Estimates for ideal, clean interfaces

| formula | method | remark | work of separation W_sep [J m⁻²] |
|---|---|---|---|
| body-centered cubic W(111)/hexagonal CdSe(0001)A stack | ML-estimated r²SCAN+rVV10 | this method failed a lab check: work of separation | 2.21 |